Machine-learning estimates, not calculations

When a complex of calcium replacing silicon and aluminum replacing silicon (CaSi–AlSi) in β-Si3N4 is calculated with surrogate hybrid DFT (HSE06), the E_bind for Fermi level at the conduction band minimum (> 0 is attractive) is -1.31 eV.

We ran surrogate hybrid DFT (HSE06) on S on O's site next to interstitial N in bixbyite In2O3 (space group Ia-3) and found that its E_bind for Fermi level at the conduction band minimum (> 0 is attractive) is 0.22 eV.

When a complex of carbon in an interstitial position and a vacancy on the oxygen sublattice (C(i)–V(O)) in MgO is calculated with ML-predicted hybrid DFT (HSE06), the E_bind for (V(O)-C(i))^{-2} from V(O)^{0} + C(i)^{-2} (> 0 is attractive) is 1.55 eV.

We ran ML-estimated hybrid DFT (HSE06) on a complex of silicon replacing aluminum and iodine replacing oxygen (SiAl–IO) in theta-Al2O3 and found that its E_bind for (I(O)-Si(Al))^{0} from I(O)^{+1} + Si(Al)^{-1} (> 0 is attractive) is 1.93 eV.

When migration of the N(Si)–V(Si) pair in 3C-SiC (q=+1) is calculated with estimated DFT (r2SCAN), the migration barrier is 6.71 eV.

When a complex of strontium replacing hafnium and potassium replacing hafnium (SrHf–KHf) in monoclinic ordered Hf0.5Zr0.5O2 (space group Pc, monoclinic) (ordered alloy) is calculated with surrogate hybrid DFT (HSE06), the E_bind for Fermi level in the middle of the gap (> 0 is attractive) is -0.71 eV.

When Se on Si's site next to interstitial Fe in diamond cubic Si (space group Fd-3m) is calculated with estimated hybrid DFT (HSE06), the E_bind for neutral pair from neutral constituents (> 0 is attractive) is 0.57 eV.

We ran surrogate DFT (r2SCAN) on vanadium diffusing interstitially in bixbyite Sc2O3 (q=+5) and found that its migration barrier is 2.16 eV.

We ran ML-predicted hybrid DFT (HSE06) on a complex of yttrium replacing tungsten and molybdenum replacing tungsten (YW–MoW) in 2H-WS2 (space group P63/mmc, hexagonal) and found that its E_bind for (Mo(W)-Y(W))^{-2} from Mo(W)^{0} + Y(W)^{-2} (> 0 is attractive) is -0.1 eV.

We ran ML-predicted hybrid DFT (HSE06) on a complex of phosphorus replacing oxygen and molybdenum replacing titanium (PO–MoTi) in rutile TiO2 (space group P42/mnm, tetragonal) (remark: shallow levels aren't counted) and found that its (+1/0) donor level above the valence band is 2.55 eV.

When a complex of a gallium interstitial and carbon replacing gallium (Ga(i)–C(Ga)) in GaN is calculated with ML-predicted hybrid DFT (HSE06), the E_bind for neutral pair from neutral constituents (> 0 is attractive) is 4.29 eV.

We ran ML-predicted hybrid DFT (HSE06) on a complex of silicon replacing zinc and germanium replacing zinc (SiZn–GeZn) in ZnO (remark: shallow levels aren't counted) and found that its (+4/+2) transition level above the valence band is 1.49 eV.

We ran surrogate hybrid DFT (HSE06) on a complex of lutetium replacing aluminum and hafnium replacing aluminum (LuAl–HfAl) in AlN (remark: shallow levels aren't counted) and found that its (+1/0) donor level above the valence band is 4.51 eV.

When a complex of hydrogen in an interstitial position and a vacancy on the oxygen sublattice (H(i)–V(O)) in sinoite (Si2N2O) is calculated with ML-hybrid DFT (HSE06) (remark: shallow levels aren't counted), the (−1/−3) transition level above the valence band is 6.6 eV.

When a complex of hafnium replacing zirconium and chlorine replacing oxygen (HfZr–ClO) in monoclinic ZrO2 (space group P21/c, monoclinic) is calculated with surrogate hybrid DFT (HSE06), the E_bind for (Cl(O)-Hf(Zr))^{-1} from Cl(O)^{-1} + Hf(Zr)^{0} (> 0 is attractive) is 0.16 eV.

We ran estimated hybrid DFT (HSE06) on a complex of tantalum replacing silicon and lutetium replacing zirconium (TaSi–LuZr) in tetragonal ZrSiO4 (space group I41/amd, tetragonal) and found that its E_bind for (Lu(Zr)-Ta(Si))^{+1} from Lu(Zr)^{0} + Ta(Si)^{+1} (> 0 is attractive) is 0.19 eV.

When As migration by the vacancy mechanism in SiO2 (space group P3221) (α-quartz, on O's site, paired with a vacancy of O, charge -1) is calculated with ML-hybrid DFT (HSE06), the migration barrier is 4.86 eV.

We ran ML-estimated hybrid DFT (HSE06) on a complex of nitrogen replacing sulfur and indium replacing molybdenum (NS–InMo) in 2H-MoS2 (remark: shallow levels aren't counted) and found that its (−2/−3) triple acceptor level above the valence band is 1.15 eV.

When a complex of strontium replacing gallium and gallium on the antimony site (SrGa–GaSb) in GaSb is calculated with ML-estimated hybrid DFT (HSE06), the E_bind for (Ga(Sb)-Sr(Ga))^{-2} from Ga(Sb)^{-1} + Sr(Ga)^{-1} (> 0 is attractive) is 0.1 eV.

When migration of the F(Ti)–V(Ti) pair in hcp Ti is calculated with ML-estimated DFT (r2SCAN), the migration barrier is 1.13 eV.

We ran ML-hybrid DFT (HSE06) on a complex of silicon replacing selenium and molybdenum replacing tungsten (SiSe–MoW) in 2H-WSe2 (space group P63/mmc, hexagonal) and found that its E_bind for (Mo(W)-Si(Se))^{-1} from Mo(W)^{0} + Si(Se)^{-1} (> 0 is attractive) is -0.03 eV.

We ran ML-predicted DFT (r2SCAN) on tin diffusing interstitially in ZnSe (q=0) and found that its migration barrier is 0.69 eV.

When a complex of oxygen in an interstitial position and zirconium replacing aluminum (O(i)–Zr(Al)) in AlAs is calculated with surrogate hybrid DFT (HSE06) (remark: shallow levels aren't counted), the (+1/0) donor level above the valence band is 1.82 eV.

We ran ML-predicted hybrid DFT (HSE06) on a complex of a vacancy on the silicon sublattice and selenium replacing silicon (VSi–SeSi) in zinc-blende Si0.5Ge0.5 (ordered alloy) and found that its E_bind for (Se(Si)-V(Si))^{-1} from Se(Si)^{0} + V(Si)^{-1} (> 0 is attractive) is 1.33 eV.

When a complex of beryllium in an interstitial position and a substitutional zinc impurity (Be(i)–Zn(Ge)) in Ge is calculated with ML-hybrid DFT (HSE06), the E_bind for Fermi level at the valence band maximum (> 0 is attractive) is 1.58 eV.

We ran surrogate hybrid DFT (HSE06) on a complex of iron in an interstitial position and fluorine replacing oxygen (Fe(i)–F(O)) in hexagonal La2O3 (space group P-3m1, trigonal) (remark: shallow levels aren't counted) and found that its (+4/+3) transition level below the conduction band is 3.83 eV.

We ran ML-predicted hybrid DFT (HSE06) on N migration by the vacancy mechanism in SrTiO3 (space group I4/mcm) (tetragonal, on O's site, paired with a vacancy of O, charge -1) and found that its migration barrier is 2.51 eV.

When Cd on Zn's site next to Mg on Zn's site in InGaZnO4 (space group P2/m) (an ordered alloy) is calculated with ML-predicted hybrid DFT (HSE06) (remark: shallow levels aren't counted), the (+1/0) donor level above the valence band is 0.21 eV.

We ran ML-estimated DFT (r2SCAN) on silicon diffusing interstitially in rhombohedral LaAlO3 (q=-2) and found that its migration barrier is 1.28 eV.

When N on O's site next to Si on O's site in cubic Y2O3 (space group Ia-3) is calculated with surrogate hybrid DFT (HSE06), the E_bind for neutral pair from neutral constituents (> 0 is attractive) is 2.26 eV.

We ran ML-predicted hybrid DFT (HSE06) on Bi on C's site next to a vacancy of C in C (space group Fd-3m) (remark: shallow levels aren't counted) and found that its (+1/0) donor level above the valence band is 1.08 eV.

When a complex of a boron interstitial and manganese replacing boron (B(i)–Mn(B)) in cubic BN (space group F-43m, cubic) is calculated with ML-estimated hybrid DFT (HSE06) (remark: shallow levels aren't counted), the (−1/−2) double acceptor level above the valence band is 5.34 eV.